Estimates for ideal, clean interfaces

Fm-3m Cu(111) on P63/mmc Hf(10-11) | ML-predicted r2SCAN+rVV10 | ideal work of separation (W_sep) 3.87 J/m²
P-62m Pd2Ge(10-10) on I4/mmm Na2HgO2(001) | ML-predicted r2SCAN+rVV10 (remark: this method failed a lab check: work of separation) | ideal work of separation (W_sep) 0.86 J/m²
WSi2(001) on a Nb2Se(001) substrate | ML-predicted r2SCAN+rVV10 | ideal work of separation (W_sep) 1.87 J/m²
MgB9N(0001) on a cubic ZrO2(111) substrate | ML-predicted r2SCAN+rVV10 | ideal work of separation (W_sep) 1.35 J/m²